ML-HSE06 with spin–orbit coupling gives ZnₓCd₁₋ₓSe (x = 0.25)/CdₓMg₁₋ₓSe (x = 0.1875), coherently strained to (001)-oriented InP (remark: this method failed a lab check) an Ec(Cd₀.₁₈₇₅Mg₀.₈₁₂₅Se) - Ec(Zn₀.₂₅Cd₀.₇₅Se) of 0.84 eV.
ML-r2SCAN meta-GGA gives amorphous Y₂O₃-MgO-SiO₂ (molar ratio 47.1:30.9:22.1) (remark: a learned potential made the glass) a ΔEf of -3.44 eV per atom.
ML-r2SCAN meta-GGA predicts that amorphous SiO2/HfO2 with an oxide layer of 75% Nd and 25% Lu (remark: a learned potential made the glass; this method failed a lab check; the HfO2 is largely crystalline) has a Vth change of -0.497 V.
ML-r2SCAN+rVV10 gives ZnNi₂As₂ (P1̄) a bulk modulus B0 of 119 GPa.